Machine-learning estimates, not calculations

| Crystal | Space group | System | Functional | Result |
|---|---|---|---|---|
| alpha-Al2O3 | - | complex of a potassium atom occupying an aluminum site and a chlorine atom at an interstitial site | ML-HSE06 | Fermi-level-dependent binding energy at the valence band's top 0.1 eV |
| bixbyite Y2O3 | - | interstitial C next to interstitial N | estimated HSE06 | binding energy of the pair in charge state -2 1.03 eV |
| silicon | - | aluminum in place of one silicon atom next to iodine substituting for silicon | ML-predicted HSE06 | binding energy (positive if they attract) (Fermi level at mid-gap) 1.63 eV |
| 4H-SiC | P63mc | complex of an Al_C substitution and P at a Si site | ML-estimated HSE06 | complex binding energy with E_F at the valence band's top 0.11 eV |
| Hf0.5Zr0.5O2 in hafnia's polar orthorhombic form, with Hf and Zr in alternate (001) planes | - | N on O's site next to Na on Hf's site | surrogate HSE06 | binding energy when E_F lies at mid-gap -0.8 eV |
| InGaZnO4 | P2/m | Ti_Ga-W_Zn pair, an ordered alloy | ML-HSE06 | neutral binding energy -0.21 eV |
| monoclinic HfO2 | - | Nb on Hf's site next to W on Hf's site | ML-predicted HSE06 | association energy for Nb_Hf(+1) + W_Hf(0) → Nb_Hf–W_Hf(+1) 0.05 eV |
| diamond-cubic Ge | Fd-3m | interstitial Be next to interstitial Be | estimated HSE06 | binding energy, neutral complex from neutral partners 0.45 eV |
| beta-Ga2O3 | - | extra, interstitial nitrogen atom paired with an extra, interstitial nitrogen atom | ML-estimated HSE06 | reaction energy gain for N_i(0) + N_i(+1) → N_i–N_i(+1) 1.4 eV |
| alpha-quartz SiO2 | - | complex of Zn at a Si site and a Li atom at an interstitial site | ML-HSE06 | binding energy, neutral complex from neutral partners 7.41 eV |
| zinc-blende GaAs | - | Mg at a site normally held by Ga paired with one O atom in an interstitial position at nearest-neighbour distance | surrogate HSE06 | complex binding energy for total charge -1 0.3 eV |
| monoclinic ZrO2 | P21/c | complex of As substituting for Zr and a Fe_Zr substitution | ML-HSE06 | energy lowering upon pairing, As_Zr(-1) + Fe_Zr(-2) → As_Zr–Fe_Zr(-3) -0.07 eV |
| hexagonal BN | - | K occupying one B site and Na on the B sublattice side by side | ML-estimated HSE06 | stabilization energy of the pair in K_B(-1) + Na_B(-1) → K_B–Na_B(-2) 1.9 eV |
| wurtzite GaN | - | C on Ga's site next to Ti on Ga's site | ML-HSE06 | energy released by the reaction C_Ga(+1) + Ti_Ga(0) + e⁻ → C_Ga–Ti_Ga(0) 0.64 eV |
| hexagonal La2O3 | P-3m1 | B_La substitution next to Si in place of one O atom | ML-predicted HSE06 | binding energy (positive if they attract) (B_La(0) + Si_O(-2) → B_La–Si_O(-2)) 2.11 eV |